Learned estimates of DFT results for possibly hypothetical materials (not calculations):

Calculations on rhombohedral RbTbS2(10-14) grown on cubic barium stannate (100), coincidence cell 2 with ML-r²SCAN+rVV10 with HSE06 band edges (remark: 4f levels left out) yield a VBO (RbTbS2 − BaSnO3) of 1.79 eV.
With ML-r²SCAN+rVV10 with HSE06 band edges, we obtain for tetragonal strontium molybdate (001) grown on tetragonal neodymium oxybromide (001) (remark: 4f levels left out) a VBO (SrMoO4 − NdOBr) of -0.60 eV.
With ML-r²SCAN+rVV10 with HSE06 band edges, we obtain for P21/c LaTaO4(001) on I41/amd CaCrO4(100) a VBO (LaTaO4 − CaCrO4) of 0.94 eV.
Calculations on cubic beryllium sulfide (110) grown on tetragonal rubidium tetrafluoroaluminate (001) with ML-r²SCAN+rVV10 with HSE06 band edges yield a VBO (BeS − RbAlF4) of 0.03 eV.
Calculations on cubic calcium sulfide (100) grown on orthorhombic Ag2BaSnSe4(010) with ML-r²SCAN+rVV10 with HSE06 band edges yield a VBO (CaS − Ag2BaSnSe4) of -1.08 eV.
Calculations on cubic calcium sulfide (100) grown on tetragonal copper indium sulfide (101) with ML-r²SCAN+rVV10 with HSE06 band edges yield a VBO (CaS − CuInS2) of -0.69 eV.
Calculations on Pna21 MgSiN2(010) on P-4m2 CdZnTe2(100) [zincblende (110)] with ML-r²SCAN+rVV10 with HSE06 band edges yield a VBO (MgSiN2 − CdZnTe2) of -1.67 eV.
With ML-r²SCAN+rVV10 with HSE06 band edges, we obtain for monoclinic calcium orthovanadate (201) grown on orthorhombic AlInN2(100) [wurtzite (11-20)] a VBO (Ca3V2O8 − AlInN2) of -2.11 eV.
With ML-r²SCAN+rVV10 with HSE06 band edges, we obtain for cubic lithium bromide (100) grown on cubic beryllium sulfide (110) a VBO (LiBr − BeS) of -0.51 eV.
Calculations on half-Heusler TmNiSb(110) grown on cubic gallium arsenide (110) with ML-r²SCAN+rVV10 with HSE06 band edges (remark: 4f levels left out) yield a VBO (TmNiSb − GaAs) of 0.45 eV.
With ML-r²SCAN+rVV10 with HSE06 band edges, we obtain for tetragonal copper indium diselenide (110) grown on cubic boron nitride (110) a VBO (CuInSe2 − BN) of 2.12 eV.
Calculations on β-TeO3(01-12) grown on orthorhombic InGaN2(010) [wurtzite (10-10)] with ML-r²SCAN+rVV10 with HSE06 band edges yield a VBO (TeO3 − InGaN2) of -2.08 eV.
With ML-r²SCAN+rVV10 with HSE06 band edges, we obtain for cubic lithium sulfide (111) grown on trigonal calcium magnesium nitride (0001) a VBO (Li2S − CaMg2N2) of -1.82 eV.
Calculations on tetragonal Sr4P2O(001) grown on tetragonal copper indium diselenide (103) with ML-r²SCAN+rVV10 with HSE06 band edges yield a VBO (Sr4P2O − CuInSe2) of -0.01 eV.
Calculations on P-3m1 BaMg2Bi2(0001) on C2/m As2Te3(001) with ML-r²SCAN+rVV10 with HSE06 band edges yield a VBO (BaMg2Bi2 − As2Te3) of 0.79 eV.
With ML-r²SCAN+rVV10 with HSE06 band edges, we obtain for cubic boron arsenide (110) grown on rhombohedral indium monoselenide (0001) a VBO (BAs − InSe) of 0.28 eV.
Calculations on Fdd2 Au2O3(010) on I41/amd ScVO4(100) with ML-r²SCAN+rVV10 with HSE06 band edges yield a VBO (Au2O3 − ScVO4) of 1.11 eV.
Calculations on trigonal bismuth phosphate (10-10) grown on tetragonal Cu2CdSiTe4(110) with ML-r²SCAN+rVV10 with HSE06 band edges yield a VBO (BiPO4 − Cu2CdSiTe4) of -3.38 eV.
Calculations on orthorhombic tantalum(V) nitride (110) grown on cubic barium stannate (110) with ML-r²SCAN+rVV10 with HSE06 band edges yield a VBO (Ta3N5 − BaSnO3) of 1.96 eV.
With ML-r²SCAN+rVV10 with HSE06 band edges, we obtain for cubic barium fluoride (110) grown on cubic gallium phosphide (110) a VBO (BaF2 − GaP) of -5.11 eV.
Calculations on orthorhombic magnesium tetraboride (001) grown on monoclinic gadolinium niobate (010) with ML-r²SCAN+rVV10 with HSE06 band edges (remark: 4f levels left out) yield a VBO (MgB4 − GdNbO4) of 4.53 eV.
Calculations on P21/c LaTaO4(001) on I-42d SiO2(100), fit 3 with ML-r²SCAN+rVV10 with HSE06 band edges yield a VBO (LaTaO4 − SiO2) of 1.38 eV.
With ML-r²SCAN+rVV10 with HSE06 band edges, we obtain for columbite calcium metaniobate (010) grown on orthorhombic bismuth metasilicate (100) a VBO (CaNb2O6 − Bi2SiO5) of -0.64 eV.
Calculations on tetragonal Ba2OTe(001) grown on cubic copper niobium sulfide (110) with ML-r²SCAN+rVV10 with HSE06 band edges yield a VBO (Ba2OTe − Cu3NbS4) of 0.47 eV.
With ML-r²SCAN+rVV10 with HSE06 band edges, we obtain for Fm-3m LiCl(100) on Cmce BaB2Se6(001) a VBO (LiCl − BaB2Se6) of -2.00 eV.
Calculations on F-43m AlSb(110) on F-43m AlAs(100), fit 2 with ML-r²SCAN+rVV10 with HSE06 band edges yield a VBO (AlSb − AlAs) of 0.61 eV.
With ML-r²SCAN+rVV10 with HSE06 band edges, we obtain for Fm-3m LiCl(100) on I-42d AgAlS2(101) a VBO (LiCl − AgAlS2) of -2.41 eV.
Calculations on cubic zinc sulfide (110) grown on hexagonal molybdenum ditelluride (0001) with ML-r²SCAN+rVV10 with HSE06 band edges yield a VBO (ZnS − MoTe2) of -1.56 eV.
Calculations on hexagonal aluminum nitride (11-20) grown on tetragonal Ga2AsP(001) [zincblende (100)] with ML-r²SCAN+rVV10 with HSE06 band edges yield a VBO (AlN − Ga2AsP) of -1.83 eV.
Calculations on cubic lithium bromide (100) grown on tetragonal zinc tin arsenide (110) with ML-r²SCAN+rVV10 with HSE06 band edges yield a VBO (LiBr − ZnSnAs2) of -2.42 eV.
Calculations on tetragonal magnesium silicon arsenide (101) grown on tetragonal Sr4P2O(001) with ML-r²SCAN+rVV10 with HSE06 band edges yield a VBO (MgSiAs2 − Sr4P2O) of -0.09 eV.
Calculations on hexagonal magnesium telluride (10-10) grown on stannite Cu2CdGeTe4(110) with ML-r²SCAN+rVV10 with HSE06 band edges yield a VBO (MgTe − Cu2CdGeTe4) of -0.80 eV.